Estimates for ideal, clean interfaces

- film of MgGeN2(010) on CdP2(110): estimated r2SCAN+rVV10 work of separation 0.83 J/m²
- film of SrSn(001) on Ir(110): estimated r2SCAN+rVV10 work of separation 2.98 J/m²
- film of Ge2As2Te5(0001) on RuAl2(001): estimated r2SCAN+rVV10 work of separation 1.17 J/m²
- film of YSi(111) on Ru(10-10): estimated r2SCAN+rVV10 work of separation 3.79 J/m²
- P6422 TaSi2(0001) on F-43m ZnSe(110): estimated r2SCAN+rVV10 (remark: this method failed a lab check: work of separation) work of separation 1.13 J/m²
- film of HoTe(100) on Ag(111): estimated r2SCAN+rVV10 work of separation 1.34 J/m²
- film of K2SO4(001) on BP(100): estimated r2SCAN+rVV10 work of separation 0.26 J/m²
- film of Zr5Al3C(10-10) on Ru5Si3(110): estimated r2SCAN+rVV10 work of separation 4.05 J/m²